Output of a DFT surrogate for known or invented materials (not first-principles results):

When the (100) face of Ga6K2SeO13 (space group P4_2/mnm) is calculated with ML-r2SCAN meta-GGA, the ionization energy is 5.9 eV.
When the (001) surface of AsO(PO4) (space group Pnma) is calculated with ML-r2SCAN meta-GGA, the ionization energy is 9.0 eV.
We ran ML-r²SCAN+U+rVV10 on the (100) face of Ru2SiO6 (space group P4_2/mnm) and found that its ionization energy is 6.7 eV.
When the (11-2) face of TcSnCa2O6 (space group P2_1/c) is calculated with ML-r2SCAN meta-GGA, the ionization energy is 5.0 eV.
When the (11-20) face of WSi2N4 (space group R3m) is calculated with ML-r2SCAN meta-GGA, the ionization energy is 5.1 eV.
We ran ML-r2SCAN meta-GGA on the (21-30) face of TmHS (space group P-6m2) (remark: 4f levels left out) and found that its ionization energy is 5.2 eV.
When the (110) face of HfPdBaSe3 (space group Cmcm) is calculated with ML-r2SCAN meta-GGA, the ionization energy is 3.7 eV.
We ran ML-r2SCAN meta-GGA on the (11-20) surface of BaPtSi3O9 (space group P-6c2) and found that its ionization energy is 6.4 eV.
We ran ML-r²SCAN+rVV10 on the (116) surface of Mg2Zn3Se5 (space group I-4m2) and found that its ionization energy is 6.2 eV.
When the (001) face of Al2Na5Si9Ge6B3O40 (space group Cc) is calculated with ML-r²SCAN+U+rVV10, the ionization energy is 6.7 eV.
When the (001) face of GeO2 (space group Pnma) is calculated with ML-r²SCAN+rVV10, the ionization energy is 8.3 eV.
When the (11-2) face of ThPb3Li2Te6 (space group C2/m) is calculated with ML-r2SCAN meta-GGA, the ionization energy is 5.1 eV.